A machine-learned model estimated all of the following values to approximate the stated functional; they are not calculations or measurements. Some random noise has been added.

This section concerns an interstitial Zn atom at the interface between amorphous TiO2 and Si(001) (remark: an idealized interface; a learned potential made the glass), whose interface segregation energy (referenced to the dopant inside the semiconductor, negative if the best interface site attracts it) in ML-r2SCAN is -1.4 eV.
The value we adopt for the ML-r2SCAN segregation energy (best interface site versus semiconductor bulk, negative values favour pile-up) of the Nb4N5 (relaxed from COD 1539323)/Si(001) heterointerface hosting B occupying one Si site (remark: an idealized interface) is about -0.63 eV.
In the case of the VGe2/Si(110) heterointerface hosting Bi occupying one Si site (remark: an idealized interface), the solute segregation energy (energy with the dopant at its preferred interface site less that with it in the semiconductor) from ML-r2SCAN is -1.2 eV.
ML-r2SCAN segregation energy (best interface site versus semiconductor bulk, negative values favour pile-up) for an extra Na atom between lattice sites at the Mg (hcp)/Si(111) interface (remark: an idealized interface): about -0.42 eV.
Going by ML-r2SCAN, the interfacial dopant segregation energy for ScRh on Si(001) with substitutional In at the interface (remark: an idealized interface) should be -1.5 eV.
Question: For one Li atom in an interstitial position located at the SiGe(001)/Rh2Ge boundary (remark: an idealized interface), what is the energy of segregation (dopant at the optimal interface site minus dopant in the semiconductor) in ML-r2SCAN? Answer: -0.6 eV.
Going by ML-r2SCAN, the interfacial segregation energy (energy at the preferred interface site, taking the semiconductor interior as zero) for vanadium at an interstitial site at the buried interface of Zr5Ge3-covered Si(111) (remark: an idealized interface) should be about -2.6 eV.
The value we adopt for the ML-r2SCAN energy of segregation (dopant at the optimal interface site minus dopant in the semiconductor) of ZrB12 on Si(110) with the P-on-Si substitution at the interface (remark: an idealized interface) is -0.8 eV.
Applied to Al on a host lattice site at the YB2/Si(111) interface (remark: an idealized interface), ML-r2SCAN gives the energy of segregation (dopant at the optimal interface site minus dopant in the semiconductor) as -0.4 eV.
For a single B interstitial at the boundary between SiGe(001) and a film of HfC (remark: an idealized interface), we find the ML-r2SCAN interface segregation energy to be -3.6 eV.
As for Zn on a host lattice site at an interface site in the C49-TiSi2/SiGe(001) stack (remark: an idealized interface), the bulk-to-interface transfer energy (dopant energy at the best interface site minus that in the semiconductor) with ML-r2SCAN comes out at -1.1 eV.
System: Ti at an interstitial site located at the Si(001)/amorphous Ho2Si2O7 boundary (remark: an idealized interface; a learned potential made the glass); functional: ML-r2SCAN; interface segregation energy (referenced to the dopant inside the semiconductor, negative if the best interface site attracts it): about -4.80 eV.
Our ML-r2SCAN estimate of the segregation energy (minimum dopant energy over interface sites minus its energy within the semiconductor) for C occupying one Si site at the buried interface of Ti2Pd3-covered SiGe(110) (remark: an idealized interface) is -0.1 eV.
In this work, the interfacial dopant segregation energy for an interstitial Fe atom at the plane of contact between amorphous Ca0.8Ge0.2O1.2 and SiGe(001) (remark: an idealized interface; a learned potential made the glass) at the ML-r2SCAN level is -0.6 eV.
For the H interstitial at the buried interface of Au (fcc)-covered Ge(110) (remark: an idealized interface), we find the ML-r2SCAN dopant segregation energy to be -0.6 eV.
The ML-r2SCAN data give the dopant segregation energy (positive if the dopant prefers the semiconductor interior to every interface site) for the Ru_i defect placed at the Os-on-Si(111) interface (remark: an idealized interface) as about -2.3 eV.
If you need the interface segregation energy (lowest-energy interface site minus semiconductor bulk site) for the LaSi (FeB type)/Ge(001) interface with the Ti_i defect (remark: an idealized interface), ML-r2SCAN gives -3.0 eV.
